ML-r2SCAN with HSE06's shift gives hafnium aluminum oxynitride glass (Al/(Hf+Al) = 0.31, N/(N+O) = 0.07) (remark: a learned potential made the glass; this method failed a lab check) a predicted E_Tauc of 4.72 eV.
ML-DFT-r2SCAN predicts that NaSc3O3N in Pm-3m has a Drude plasma frequency of 4.55 eV.
an ML model of a dielectric-dependent hybrid + SOC gives β-Al1.25Ga0.75O3/β-Ga2O3 on β-AlIn0.25Ga0.75O3(−201) (remark: this method failed a lab check) a CBM of β-Ga2O3 relative to β-Al1.25Ga0.75O3 of -1.04 eV.
ML-DFT-r2SCAN predicts that Pt5Ga3 on Cd2SeTe(001) has an interface energy per unit area of 0.74 J/m^2.